# Estimates from a network trained on simulations

ML-HSE06 + SOC predicts that the junction between Al0.6875Ga0.3125As0.6875P0.3125 and Al0.25Ga0.75As0.875P0.125 (substrate: GaAs(001)) (remark: this method failed a lab check) has a conduction band lineup (Al0.25Ga0.75As0.875P0.125 measured from Al0.6875Ga0.3125As0.6875P0.3125) of 0.13 eV.
ML-HSE06 + SOC gives the junction between Si0.625Ge0.3125Sn0.0625 and Si0.6875Ge0.1875Sn0.125 (substrate: GaAs(001)) (remark: this method failed a lab check) a conduction band lineup (Si0.6875Ge0.1875Sn0.125 measured from Si0.625Ge0.3125Sn0.0625) of 0.03 eV.
ML-HSE06 + SOC gives the junction between GaSb0.5As0.5 and Ge0.21875Si0.78125 (substrate: In0.2Ga0.8As(110)) (remark: this method failed a lab check) a conduction band lineup (Si0.78125Ge0.21875 measured from GaAs0.5Sb0.5) of -0.39 eV.
ML-HSE06 + SOC gives the junction between CdSe and Mg0.5Zn0.5Te (substrate: Zn0.375Cd0.625Se(001)) (remark: this method failed a lab check) a conduction band lineup (Zn0.5Mg0.5Te measured from CdSe) of 1.53 eV.
ML-HSE06 + SOC predicts that the junction between Zn0.5625Mg0.4375S0.75Te0.25 and Mg0.625Hg0.375S (substrate: Zn0.25Cd0.75Se(001)) (remark: this method failed a lab check) has a conduction band lineup (Hg0.375Mg0.625S measured from Zn0.5625Mg0.4375S0.75Te0.25) of -0.81 eV.
ML-HSE06 + SOC gives the junction between AlSb0.1875As0.8125 and Ga0.125Al0.875As (substrate: GaAs(001)) (remark: this method failed a lab check) a conduction band lineup (Al0.875Ga0.125As measured from AlAs0.8125Sb0.1875) of 0.12 eV.
ML-HSE06 + SOC gives MgSe0.9375Te0.0625/In0.4375Al0.5625As0.875P0.125 on AlAs(001) (remark: this method failed a lab check) a conduction band lineup (In0.4375Al0.5625As0.875P0.125 measured from MgSe0.9375Te0.0625) of -0.11 eV.
ML-HSE06 + SOC gives the junction between AlAs and In0.375Al0.125Ga0.5As (substrate: GaAs(001)) (remark: this method failed a lab check) a conduction band lineup (In0.375Al0.125Ga0.5As measured from AlAs) of -0.27 eV.
ML-HSE06 + SOC gives the junction between In0.1875Al0.125Ga0.6875As and Ge (substrate: Si0.25Ge0.75(110)) (remark: this method failed a lab check) a conduction band lineup (Ge measured from In0.1875Al0.125Ga0.6875As) of 0.00 eV.
ML-HSE06 + SOC predicts that the junction between Al0.3125Ga0.6875As0.625P0.375 and Al0.3125Ga0.6875As0.5625Sb0.4375 (substrate: GaAs(110)) (remark: this method failed a lab check) has a conduction band lineup (Al0.3125Ga0.6875As0.5625Sb0.4375 measured from Al0.3125Ga0.6875As0.625P0.375) of -0.13 eV.
ML-HSE06 + SOC predicts that MgS0.4375Se0.5625/In0.5625Al0.4375P on GaAs(110) (remark: this method failed a lab check) has a conduction band lineup (In0.5625Al0.4375P measured from MgS0.4375Se0.5625) of -0.24 eV.
ML-HSE06 + SOC predicts that Al0.0625Ga0.9375Sb/In0.6875Al0.3125As0.75Sb0.25 on InAs(001) (remark: this method failed a lab check) has a conduction band lineup (In0.6875Al0.3125As0.75Sb0.25 measured from Al0.0625Ga0.9375Sb) of -0.50 eV.
ML-HSE06 + SOC predicts that the junction between Ge0.78125Si0.21875 and Ge0.125Si0.875 (substrate: Si0.5Ge0.5(110)) (remark: this method failed a lab check) has a conduction band lineup (Si0.875Ge0.125 measured from Si0.21875Ge0.78125) of -0.32 eV.
ML-HSE06 + SOC predicts that In0.75Ga0.25As0.875Sb0.125/In0.25Al0.75As0.5625Sb0.4375 on InP(110) (remark: this method failed a lab check) has a conduction band lineup (In0.25Al0.75As0.5625Sb0.4375 measured from In0.75Ga0.25As0.875Sb0.125) of 0.94 eV.
ML-HSE06 + SOC gives Si0.90625Sn0.09375/Si0.0625Ge0.9375 on Ge0.9Sn0.1(001) (remark: this method failed a lab check) a conduction band lineup (Si0.0625Ge0.9375 measured from Si0.90625Sn0.09375) of 0.52 eV.
ML-HSE06 + SOC predicts that In0.3125Ga0.6875As0.375P0.625/In0.0625Al0.4375Ga0.5As on In0.125Ga0.875As(001) (remark: this method failed a lab check) has a conduction band lineup (In0.0625Al0.4375Ga0.5As measured from In0.3125Ga0.6875As0.375P0.625) of 0.28 eV.
ML-HSE06 + SOC predicts that the junction between Ga0.375Al0.625As and In0.3125Al0.375Ga0.3125Sb (substrate: InP(001)) (remark: this method failed a lab check) has a conduction band lineup (In0.3125Al0.375Ga0.3125Sb measured from Al0.625Ga0.375As) of 0.16 eV.
ML-HSE06 + SOC gives the junction between Ga0.4375In0.5625As and Al0.75In0.25As (substrate: GaAs(001)) (remark: this method failed a lab check) a conduction band lineup (In0.25Al0.75As measured from In0.5625Ga0.4375As) of 0.61 eV.
ML-HSE06 + SOC predicts that In0.5625Ga0.4375P/Al0.1875Ga0.8125As on AlP(001) (remark: this method failed a lab check) has a conduction band lineup (Al0.1875Ga0.8125As measured from In0.5625Ga0.4375P) of 0.12 eV.
ML-HSE06 + SOC gives the junction between GaAs0.75P0.1875Sb0.0625 and Ga0.625Al0.375As (substrate: GaAs(110)) (remark: this method failed a lab check) a conduction band lineup (Al0.375Ga0.625As measured from GaAs0.75P0.1875Sb0.0625) of 0.25 eV.
ML-HSE06 + SOC gives the junction between Al0.0625Ga0.9375P0.6875Sb0.3125 and Al0.75Ga0.25As0.875P0.125 (substrate: GaAs(001)) (remark: this method failed a lab check) a conduction band lineup (Al0.75Ga0.25As0.875P0.125 measured from Al0.0625Ga0.9375P0.6875Sb0.3125) of -0.16 eV.
ML-HSE06 + SOC gives the junction between In0.4375Al0.5625As0.75P0.25 and In0.0625Ga0.9375As0.875P0.125 (substrate: GaAs(001)) (remark: this method failed a lab check) a conduction band lineup (In0.0625Ga0.9375As0.875P0.125 measured from In0.4375Al0.5625As0.75P0.25) of -0.24 eV.
ML-HSE06 + SOC predicts that the junction between In0.9375Al0.0625As0.875Sb0.125 and AlSb (substrate: InAs(001)) (remark: this method failed a lab check) has a conduction band lineup (AlSb measured from In0.9375Al0.0625As0.875Sb0.125) of 1.28 eV.
ML-HSE06 + SOC gives the junction between In0.3125Ga0.6875P0.25Sb0.75 and In0.4375Al0.5625As0.75P0.25 (substrate: In0.3125Ga0.6875P(001)) (remark: this method failed a lab check) a conduction band lineup (In0.4375Al0.5625As0.75P0.25 measured from In0.3125Ga0.6875P0.25Sb0.75) of 0.19 eV.
ML-HSE06 + SOC gives the junction between GaN and In0.375Al0.5625Ga0.0625N (substrate: AlN(0001)) (remark: this method failed a lab check) a conduction band lineup (In0.375Al0.5625Ga0.0625N measured from GaN) of -0.57 eV.
ML-HSE06 + SOC predicts that the junction between In0.5625Al0.1875Ga0.25As and Ga0.75Al0.25As (substrate: Ge(110)) (remark: this method failed a lab check) has a conduction band lineup (Al0.25Ga0.75As measured from In0.5625Al0.1875Ga0.25As) of 0.37 eV.
ML-HSE06 + SOC gives the junction between In0.3125Ga0.6875As0.0625Sb0.9375 and AlSb0.75As0.25 (substrate: InP(001)) (remark: this method failed a lab check) a conduction band lineup (AlAs0.25Sb0.75 measured from In0.3125Ga0.6875As0.0625Sb0.9375) of 0.18 eV.
ML-HSE06 + SOC gives the junction between In0.125Al0.4375Ga0.4375N and ZnO (substrate: Mg0.25Zn0.75O(0001)) (remark: this method failed a lab check) a conduction band lineup (ZnO measured from In0.125Al0.4375Ga0.4375N) of -0.49 eV.
ML-HSE06 + SOC predicts that the junction between In0.875Ga0.125As0.875Sb0.125 and In0.3125Al0.6875As0.5625Sb0.4375 (substrate: InP(001)) (remark: this method failed a lab check) has a conduction band lineup (In0.3125Al0.6875As0.5625Sb0.4375 measured from In0.875Ga0.125As0.875Sb0.125) of 1.11 eV.
ML-HSE06 + SOC predicts that the junction between InP0.9375As0.0625 and Ga0.375In0.625As (substrate: InP(001)) (remark: this method failed a lab check) has a conduction band lineup (In0.625Ga0.375As measured from InAs0.0625P0.9375) of -0.36 eV.
ML-HSE06 + SOC predicts that Hg0.625Mg0.375Te/MgS0.4375Te0.5625 on CdTe(001) (remark: this method failed a lab check) has a conduction band lineup (MgS0.4375Te0.5625 measured from Hg0.625Mg0.375Te) of 1.15 eV.
ML-HSE06 + SOC gives Al0.125Ga0.875As/Si0.75Ge0.25 on InP(001) (remark: this method failed a lab check) a conduction band lineup (Si0.75Ge0.25 measured from Al0.125Ga0.875As) of -0.38 eV.